Learned estimates of DFT results (not calculations).

Q: What does ML-r2SCAN meta-GGA give for a dilute Sn impurity in fcc Ag?
A: The solution energy E_sol (elemental solute reference) is 0.0 eV.

Task: estimate the ML-r2SCAN meta-GGA result for a-Al₂₁.₅Si₉.₆Sr₈.₈O₆₀.₂ (remark: a learned potential made the glass).
Answer: predicted Eg including tail states 4.2 eV

Q: What does ML-r²SCAN+rVV10 with HSE06 band edges give for Fd-3m ZnAl2O4(110) on Fm-3m PbTe(110)?
A: The valence band step from PbTe to ZnAl₂O₄ is -3.1 eV.

Q: What does ML-r2SCAN meta-GGA give for a neutral oxygen-site vacancy in monoclinic In₂Ti₄O₁₁ (C2/c, No. 15) (oxygen-rich environment)?
A: The formation energy E_f is 4.2 eV.

Task: estimate the ML model of a dielectric-dependent hybrid+SOC result for the junction between BaHf₀.₇₅Ti₀.₂₅O₃ and La₀.₅Y₀.₅LuO₃, pseudomorphic on BaTi₀.₅Ge₀.₅O₃(001) (remark: this method failed a lab check).
Answer: valence band step from La₀.₅Y₀.₅LuO₃ to BaHf₀.₇₅Ti₀.₂₅O₃ -0.8 eV

Task: estimate the ML-r2SCAN meta-GGA result for a (001) slab of orthorhombic TaSi₃ (Pmmn, No. 59).
Answer: electron work function 4.6 eV

Task: estimate the ML-r2SCAN meta-GGA result for a-La₂₄.₇Si₁₂.₇O₆₂.₅ (remark: a learned potential made the glass).
Answer: formation energy per atom -3.5 eV per atom

Q: What does ML-r²SCAN+rVV10 give for cubic ScAl₃ (111) on top of tetragonal Ca₄As₂O (101) (remark: this method failed a lab check)?
A: The work of separation is 1.1 J m-2.

Q: What does ML-r²SCAN with HSE06's shift give for amorphous silver-antimony-selenium (22 at.% Ag, 44 at.% Sb and 34 at.% Se) (remark: a learned potential made the glass; this method failed a lab check)?
A: The predicted Tauc gap is 0.4 eV.

Task: estimate the ML-r²SCAN+rVV10 result for Bi and Sb on each other's sites in Bi3SbO6 (P21/m) (charge: 0).
Answer: formation energy of a pair of neighbouring anti-site defects 0.0 eV

Q: What does ML-r2SCAN meta-GGA give for Na3SbTeSe3 (P21212)?
A: The modulus of rigidity (G) is 7 GPa.

Q: What does ML-r2SCAN meta-GGA give for Sr2Sb2O7 (Pnnm)?
A: The CBM effective mass is 0.4 m0.

Task: estimate the ML-r²SCAN with HSE06 band edges result for HfOs in contact with Si (110), with interfacial Hf (remark: this method failed a lab check).
Answer: electron injection barrier 0.3 eV

Task: estimate the ML-r2SCAN meta-GGA result for ScGa in contact with CdS (101̄0).
Answer: interfacial energy σ -1.4 J m-2

Q: What does ML-r2SCAN meta-GGA give for Al10Zn6Hg9Se30 (C2/c)?
A: The static relative permittivity is 13.

Task: estimate the ML model of a dielectric-dependent hybrid+SOC result for the junction between β-Al₀.₇₅In₀.₂₅GaO₃ and β-Al₀.₅Ga₁.₅O₃, pseudomorphic on β-Al₀.₂₅Ga₁.₇₅O₃(010) (remark: this method failed a lab check).
Answer: valence band step from β-Al₀.₅Ga₁.₅O₃ to β-Al₀.₇₅In₀.₂₅GaO₃ 0.0 eV